Approximate values from a learned model for possibly hypothetical materials (not first-principles results)

ML-hybrid DFT (HSE06) run on BaMg2Sb2(10-10) surface [P-3m1], from the bulk band edges finished: ionisation energy = 3.12 eV
ML-DFT (r2SCAN) run on Y9Mg4Pt [P6_3/mmc], neutral vacancy on the Mg sublattice (VMg), at the Mg-rich extreme finished: energy of formation = 1.47 eV
ML-DFT (r2SCAN) run on elemental manganese [P4_132], single iron impurity atom finished: solution energy relative to the elemental solute = -0.06 eV
ML-hybrid DFT (HSE06) run on Zr5Ti15Bi12 [P63/mcm] finished: predicted band-gap energy = 0.00 eV
ML-DFT (r2SCAN) run on SrCuAl3 [I4mm] (remark: without LO-TO splitting) finished: highest-frequency Γ mode without LO–TO splitting = 304 cm-1
ML-DFT (r2SCAN) run on amorphous Sn62W21In11Al6 oxide (remark: a learned potential made the glass) finished: total dielectric constant (electronic + ionic) = 14.1
ML-r2SCAN+rVV10 run on Zr(0001)/1L-HfS2 contact finished: work of adhesion W_adh for rigid separation = 2.89 J m⁻²
ML-r2SCAN+rVV10 run on AlPo [F-43m] (remark: without LO-TO splitting) finished: highest-frequency Γ mode without LO–TO splitting = 332 cm-1